1. R-3m BaGeF6 (11-20)/P4/nmm AgLaOS (102): ML-r2SCAN+rVV10 interfacial dipole energy 0.10 eV
2. Pm-3m TbMg (110)/I-42d CuGaSe2 (101): ML-r2SCAN+rVV10 interfacial dipole energy -0.85 eV
3. F-43m AlP(100) on I-42d AgAlTe2(103): ML-r2SCAN+rVV10 interfacial dipole energy 0.21 eV
4. Pm-3m YMg(100) on Fm-3m BaTe(100), fit 2: ML-r2SCAN+rVV10 interfacial dipole energy 0.50 eV
5. I41/a SrZnF4 (101)/I-42m Cu2CdSnTe4 (001): ML-r2SCAN+rVV10 interfacial dipole energy -0.09 eV
6. P4/nmm SrHCl (001)/I41/a TiGeO4 (001): ML-r2SCAN+rVV10 interfacial dipole energy -0.01 eV
7. P31c Si3N4(10-10) on P21/m PbTi3O7(100), fit 2: ML-r2SCAN+rVV10 interfacial dipole energy 1.93 eV
8. P21 HfZrO4 (001) [ferroelectric hafnia (100)]/P63/mmc SrCuAs (11-20): ML-r2SCAN+rVV10 interfacial dipole energy 0.70 eV
9. I41/amd NbBO4 (110)/F-43m CdTe (111)B: ML-r2SCAN+rVV10 interfacial dipole energy 0.05 eV
10. C2/c Bi2Se3O10(100) on Pnma Mg2SiO4(010): ML-r2SCAN+rVV10 interfacial dipole energy 1.11 eV
11. Fm-3m NdN (100)/F-43m CdSe (110): ML-r2SCAN+rVV10 interfacial dipole energy -1.82 eV
12. P21/c La2Si2O7 (011)/I41/a BaAu2O4 (112): ML-r2SCAN+rVV10 interfacial dipole energy -2.21 eV